La2MnSi2 (C2/m) by ML-r2SCAN → rms electron group velocity at EF 1.77 ×10⁵ m/s
AgMg (Cmmm) by ML-r2SCAN → rms electron group velocity at EF 13.4 ×10⁵ m/s